Estimates from a network trained on simulations for real and hypothetical materials:

Formula  Space group  Case  Functional  Remark  Result
PtSbSe  P213  -  ML-r2SCAN  -  average linear thermal expansivity at T = 300 K 9.8 ppm/°C
monoclinic Y7BiO12  C2/c, No. 15  O vacancy migration, ion charge: -2, path: the easiest  ML-HSE06 on a learned potential's paths  -  migration energy 0.99 eV
In0.3125Ga0.6875N/Al0.1875Ga0.8125N on ZnO(0001)  -  -  ML-HSE06 + spin-orbit coupling  this method failed a lab check  hole barrier from In0.3125Ga0.6875N into Al0.1875Ga0.8125N 0.38 eV
Ca3GaN3  P63/m  interstitial Ca  ML-r2SCAN with HSE06 band edges  further charges may be stable  ε(+1/0) − Ev 1.67 eV
AlV3O9  C2/c  interstitial H  ML-DD-RSH-CAM  further charges may be stable  ε(+1/0) − Ev 2.66 eV
cubic YPt3 (110) on top of orthorhombic Sb2S3 (100)  -  -  ML-r2SCAN+rVV10 with HSE06 band edges  this method failed a lab check  barrier height ΦBn 0.80 eV
orthorhombic H13C13NClO  P2_12_12, No. 18  at 300 kelvin  ML-r2SCAN  -  lattice thermal conductivity without isotope scattering 1.34 W m⁻¹ K⁻¹
orthorhombic Mg2SbN3  Cmc2_1, No. 36  -  ML-r2SCAN  -  electronic part of the relative permittivity at the r²SCAN level 4.96
orthorhombic Sr3SnTe4  Pmn2_1, No. 31  -  ML-r2SCAN+rVV10  -  effective hole mass 0.58 m₀
cubic Ga3AlSb4  P-43m, No. 215  paired Al-on-Ga and Ga-on-Al antisites, charge: 0  ML-r2SCAN+rVV10  -  energy required to interchange two atoms on nearby lattice sites -0.01 eV
monoclinic Pd3Cl2Se2  C2/m, No. 12  -  ML-r2SCAN  -  heat of formation -0.48 eV/atom
CuInW2O8  C2/c  V on Cu's site, in the growth that favours it most  ML-r2SCAN with HSE06 band edges  further charges may be stable  formation energy ΔEf with the Fermi level at the center of the bandgap 1.87 eV
MAX-phase Zr2InN (0001)/B2 NdHg (111) interface  -  -  ML-r2SCAN+rVV10  this method failed a lab check  ideal work of separation (W_sep) 2.73 J/m²
antifluorite Rh2P (100) on top of trigonal La2O2S (0001)  -  -  ML-r2SCAN+rVV10 with HSE06 band edges  this method failed a lab check  barrier height ΦBn 1.61 eV
hexagonal KCdBr3  P6_3/mmc, No. 194  antisite K on the Cd sublattice (K_Cd)  ML-HSE06  further charges may be stable  ε(0/−1) − Ev 0.64 eV
As2O5  P21/m  O migration by the vacancy mechanism, charge: -2, path: the easiest  ML-HSE06 on a learned potential's paths  -  migration energy 1.09 eV
monoclinic HfGa4PbO9  P2, No. 3  -  ML-HSE06, on the structure from r2SCANh  -  ion-clamped dielectric constant from the HSE06 hybrid functional 3.78
amorphous Co58Ta42 oxide  -  -  ML-r2SCAN+rVV10  a learned potential made the glass  density 6.90 g/cm3
Si/B0.8Ba0.2O1.02N0.25 interface  -  -  ML-r2SCAN with hybrid band edges  a learned potential made the glass; this method failed a lab check  electron barrier from Si into B0.8Ba0.2O1.02N0.25 2.48 eV
Y8Sc4Bi5As5  P4  -  ML-r2SCAN  -  average linear thermal expansivity at T = 300 K 11.7 ppm/°C
trigonal Y2Rh3IrGa4  P3, No. 143  -  ML-r2SCAN  -  heat of formation -0.84 eV/atom
tetragonal BeSiN2  I-42d, No. 122  -  ML-r2SCAN+rVV10  -  bulk modulus K 240 GPa
Ca4Cd3Pb  Fd-3m  -  ML-r2SCAN  -  average linear thermal expansivity at T = 300 K 21.3 ppm/°C
rhombohedral Sb2Ti2Se  R-3m, No. 166  Sb vacancy migration, ion charge: 3, path: the easiest  ML-HSE06 on a learned potential's paths  -  migration energy 0.74 eV